{"compound": "Zr10Si10Sn2Sb3Te5", "space_group": "P4/nmm", "method": "ML-r2SCAN", "plasma energy ħω_p [eV]": 3.3}
{"compound": "Cs₉Al₄SnF₂₅", "space_group": "I4₁22, tetragonal", "method": "ML-r2SCAN", "ε∞ (r2SCAN)": 2.0}
{"compound": "perovskite dysprosium orthogallate", "system": "V_O migration, ion charge: -2, path: the easiest", "method": "ML-HSE06 on a learned potential's paths", "activation barrier for hopping [eV]": 0.6}
{"compound": "junction between In₀.₈₇₅Al₀.₁₂₅As₀.₁₈₇₅P₀.₈₁₂₅ and MgSe, strained to InAs (110)", "method": "ML-HSE06+SOC", "remark": "this method failed a lab check", "hole barrier from In₀.₈₇₅Al₀.₁₂₅As₀.₁₈₇₅P₀.₈₁₂₅ into MgSe [eV]": 1.5}
{"compound": "two-layer V₃WSe₈", "method": "ML-r2SCAN+rVV10", "remark": "this method failed a lab check", "interlayer separation energy [J m-2]": 0.35}
{"compound": "Sr2MgBiSb", "space_group": "Cmc21", "system": "Ce on Mg's site, in the growth that favours it most", "method": "ML-r2SCAN+rVV10 with HSE06 band edges", "remark": "further charges may be stable", "energy of defect formation with the Fermi level at the gap centre [eV]": 1.0}
{"compound": "AgCu₂TaS₄", "space_group": "P4̄2m, tetragonal", "system": "absolute temperature 300 K", "method": "ML-r2SCAN", "κ_lat without phonon-isotope scattering [W/m·K]": 4}
{"compound": "amorphous Hf₂₀.₅Y₁₈.₄Al₂.₉O₂₉.₁N₂₉.₁", "method": "ML-r2SCAN+rVV10", "remark": "a learned potential made the glass", "Young's modulus [GPa]": 131}
{"compound": "Mg₂₅Al₂O₂₈", "space_group": "C2/m, monoclinic", "system": "Mg_Al + Al_Mg antisite pair, charge: 0", "method": "ML-r2SCAN", "energy cost of swapping two nearby atoms [eV]": 0.4}
{"compound": "CaTlScS3", "space_group": "Cmcm", "method": "ML-HSE06", "predicted band gap Eg [eV]": 2.3}
{"compound": "In₃GaO₆", "space_group": "R3̄, rhombohedral", "system": "Ga interstitial", "method": "ML-HSE06", "remark": "further charges may be stable", "(+1/0) thermodynamic transition level above the valence band edge [eV]": 3.0}
{"compound": "Pt₆ScIn(001)", "space_group": "P4/mmm, tetragonal", "method": "ML-r2SCAN", "γ_surf [J m-2]": 1.8}
{"compound": "Si₄C₄HF", "space_group": "P1̄, triclinic", "method": "ML-r2SCAN", "B0 [GPa]": 68}
{"compound": "AgAl₂AsSe₂", "space_group": "I4̄m2, tetragonal", "system": "antisite As on the Se sublattice", "method": "ML-HSE06", "remark": "further charges may be stable", "(0/-1) thermodynamic transition level above the valence band edge [eV]": 1.1}
{"compound": "two-layer AlTeBr", "method": "ML-r2SCAN+rVV10", "remark": "this method failed a lab check", "interlayer separation energy [J m-2]": 0.19}
{"compound": "Sr₃Pd₃In", "space_group": "Cmcm, orthorhombic", "method": "ML-r2SCAN+rVV10", "enthalpy of formation [eV/atom]": -0.6}
{"compound": "Ca6Y3Al4Fe9Si2Ni3", "space_group": "P3m1", "method": "ML-r2SCAN", "B0 [GPa]": 62}
{"compound": "amorphous silicon phosphorus scandium oxide (Si₀.₅₇P₀.₂₆Sc₀.₁₇O₂.₀₄₅)", "method": "ML-r2SCAN with HSE06's shift", "remark": "a learned potential made the glass; this method failed a lab check", "predicted Tauc gap energy ET [eV]": 6.5}
{"compound": "amorphous silicon strontium yttrium oxide (Si₀.₃₄Sr₀.₃₄Y₀.₃₂O₁.₅)", "method": "ML-r2SCAN with HSE06's shift", "remark": "a learned potential made the glass; this method failed a lab check", "predicted Tauc gap energy ET [eV]": 5.7}
{"compound": "TiIr₃(100) [Pm3̄m] covered by CaF₂(110) [Fm3̄m]", "method": "ML-r2SCAN+rVV10", "remark": "this method failed a lab check", "work of interfacial separation [J m-2]": 1.3}
{"compound": "SrRh3As2", "space_group": "R-3m", "system": "(01-12) surface", "method": "ML-r2SCAN", "r²SCAN adsorption energy of C [eV]": 2.3}
{"compound": "ZrH on 6H-SiC(0001)", "method": "ML-r2SCAN with HSE06 band edges", "remark": "this method failed a lab check", "Schottky barrier to the conduction band [eV]": 0.7}
{"compound": "Ag(001) on CaZrO3(001) (orthorhombic perovskite structure)", "method": "ML-r2SCAN+rVV10 with HSE06 band edges", "Schottky barrier to the conduction band [eV]": 2.0}
{"compound": "MgFeO₂", "space_group": "I4₁/amd, tetragonal", "method": "ML-r2SCAN+U", "G [GPa]": 92}
{"compound": "Sb3As2Os3SeS5", "space_group": "P-1", "method": "ML-r2SCAN+rVV10", "enthalpy of formation [eV/atom]": -0.4}
{"compound": "Ca₄SnW₂O₁₂(0001)", "space_group": "R3̄, rhombohedral", "method": "ML-r2SCAN", "γ_surf [J m-2]": 0.8}
{"compound": "CdZn3Te4", "space_group": "I-42m", "system": "(102) surface", "method": "ML-r2SCAN+rVV10", "ionisation energy [eV]": 5.5}
{"compound": "Ag₂SnTeS₂", "space_group": "Imm2, orthorhombic", "system": "S-site N, Δμ at the growth limit of lowest defect ΔHf", "method": "ML-r2SCAN+rVV10 with HSE06 band edges", "remark": "further charges may be stable", "energy of defect formation with the Fermi level at the gap centre [eV]": 3.4}
{"compound": "Er₂Ge₂O₇ (erbium pyrogermanate)", "space_group": "P4₁2₁2, tetragonal", "system": "Er-site Mg", "method": "ML-r2SCAN with HSE06 band edges", "remark": "further charges may be stable; 4f levels left out", "(0/-1) thermodynamic transition level above the valence band edge [eV]": 1.5}
{"compound": "Sr₄BiSbN", "space_group": "Cmcm, orthorhombic", "method": "ML-r2SCAN+rVV10", "plasma energy ħω_p [eV]": 2.0}
{"compound": "Dy2AgSbN3", "space_group": "Fmm2", "method": "ML-r2SCAN+rVV10", "B0 [GPa]": 110}
{"compound": "CdAlSbTe", "space_group": "R3m, rhombohedral", "system": "Al-site Ni", "method": "ML-r2SCAN+rVV10 with HSE06 band edges", "remark": "further charges may be stable", "(+1/0) thermodynamic transition level above the valence band edge [eV]": 0.2}